amorphous Al52Si48 oxynitride with 10% N by ML-r²SCAN (remark: a learned potential made the glass) => estimated band gap including tail states 3.83 eV
As19Sb28S14Se39 glass by ML-r²SCAN+D3 (remark: a learned potential made the glass) => estimated gap without tail states 1.52 eV
amorphous Si59Sr26Sc15 oxide by ML-HSE06 (remark: a learned potential made the glass) => estimated band gap including tail states 5.61 eV
amorphous Si76Ta17La7 oxide by ML-r²SCAN (remark: a learned potential made the glass) => estimated band gap including tail states 4.16 eV
amorphous La62S38 oxynitride with 16% N by ML-r²SCAN (remark: a learned potential made the glass) => estimated band gap including tail states 3.31 eV
amorphous Tb53Ta47 oxide by ML-HSE06 (remark: a learned potential made the glass) => estimated band gap including tail states 4.91 eV
Si16Ge84 glass by ML-HSE06 (remark: a learned potential made the glass) => estimated gap without tail states 1.65 eV
As42Te47Se11 glass by ML-HSE06 (remark: a learned potential made the glass) => estimated gap without tail states 1.44 eV
amorphous As oxynitride with 27% N by ML-r²SCAN (remark: a learned potential made the glass) => estimated band gap including tail states 2.43 eV
amorphous Ge33Te45Se22 by ML-HSE06 (remark: a learned potential made the glass) => estimated gap without tail states 1.44 eV
Te33Si23Ge9Se35 glass by ML-r²SCAN+D3 (remark: a learned potential made the glass) => estimated gap without tail states 1.52 eV
Sc0.61Si0.39O1.15N0.363 glass by ML-HSE06 (remark: a learned potential made the glass) => estimated band gap including tail states 4.24 eV
S53Te47 glass by ML-HSE06 (remark: a learned potential made the glass) => estimated gap without tail states 1.49 eV
Ge25As19S56 glass by ML-r²SCAN+D3 (remark: a learned potential made the glass) => estimated gap without tail states 2.04 eV
63.9Sc2O3-21.3Ta2O5-14.8TiO2 glass (mol%) by ML-HSE06 (remark: a learned potential made the glass) => estimated band gap including tail states 4.67 eV
As33N67 glass by ML-r²SCAN+D3 (remark: a learned potential made the glass) => estimated gap without tail states 2.35 eV